None of the values below was calculated or measured; each is a machine-learned estimate of what the named method would yield. Some random noise has been added.

Here the interfacial work of separation (both surfaces relaxed, impurity retained by the one that binds it more strongly) for NiAl(110) on molybdenum disilicide-type MoSi2(001) with an amount of S equivalent to 0.80 ML where the two meet (remark: this method has passed no lab check, and failed one on pairs that react) is given by ML-r2SCAN+rVV10 as about 2.55 J/m².
For reference, the ML-HSE06 neutral binding energy (referenced to the two isolated neutral defects, positive if pairing is favoured) for a complex of Hf at an interstitial site and one Nb atom in an interstitial position at nearest-neighbour separation in zinc-blende ZnS is about 2.18 eV.
The value we adopt for the ML-HSE06 interstitial trapping energy (energy before capture minus energy after, neutral charge states throughout) of a single N interstitial attached to a cluster of two C substituted next to a vacancy in germanium is 3.7 eV.
For the segregation energy (negative when the best interface site is more stable than a site inside the semiconductor) for N at a site normally held by Si where NiP3 meets Si(110) (remark: an idealized interface), the ML-r2SCAN value is -1.9 eV.
We report the ML-HSE06 defect-pair binding energy for interstitial F next to the N_O substitutional defect in GeO2 (P42/mnm) (remark: all defects neutral) as 2.78 eV.
If you need the work of separation (relaxed separated slabs minus the joined interface, per unit area, with the impurity on its preferred side) for Pd(001) on Sr-ended orthorhombic perovskite-type SrSnO3(010) with 4.6 atoms of F per square nanometre between them (remark: not checked against measurements), ML-r2SCAN gives 0.8 J/m².
The ML-r2SCAN functional places the interfacial work of separation for rutile-type RuO2(101) covered first with H impurities at 7.2e14 cm⁻² and then with Au(111) (remark: not checked against measurements) at 0.44 J/m².
For the defect-pair binding energy of a complex of one S atom in an interstitial position and one Cr atom in an interstitial position at nearest-neighbour separation in β-Ga2O3 (remark: all defects neutral), ML-HSE06 yields about 3.73 eV.
ML-r2SCAN+rVV10 puts the relaxed interfacial work of separation for TiAl(101) bonded to tetragonal zirconia-type HfO2(001) with S at a coverage of 0.58 ML in between (remark: this method failed a lab check: a work of adhesion's change between two substrates) at about 0.9 J/m².
For reference, the ML-r2SCAN interface segregation energy (referenced to the dopant inside the semiconductor, negative if the best interface site attracts it) for the As-on-Ge substitution sitting between the Li film and the Ge(111) surface (remark: an idealized interface) is -1.1 eV.
ML-r2SCAN+rVV10 predicts the relaxed adhesion energy (work per area to split the interface, minimized over which surface keeps the impurity) for the Mo(110)/ZrO2(101) (tetragonal zirconia structure) boundary decorated with 7.3 F atoms per square nanometre (remark: this method failed a lab check: a work of adhesion's change between two substrates) to be 1.9 J/m2.
The ML-HSE06 number for the binding energy (drop in energy from two distant neutral defects to one neutral pair) of Bi on the Se sublattice next to an interstitial Li atom in zinc-blende ZnSe is 2.2 eV.
The interfacial dopant segregation energy for the Y5Ge3/Si(001) heterointerface hosting the Cl interstitial (remark: an idealized interface), according to ML-r2SCAN, is -4.2 eV.
The ML-r2SCAN number for the segregation energy (negative when the best interface site is more stable than a site inside the semiconductor) of the P_Ge substitutional defect at the buried interface of Li-covered Ge(110) (remark: an idealized interface) is -1.3 eV.
Entry for C on a host lattice site immediately neighbouring one B atom in an interstitial position in Ge: ML-HSE06 pair binding energy (neutral charge states, negative if unbound) = 2.3 eV.
The ML-HSE06 cumulative binding energy for a complex of one vacancy and two P and two B on adjoining lattice sites in silicon (remark: all defects neutral) is 5.2 eV.
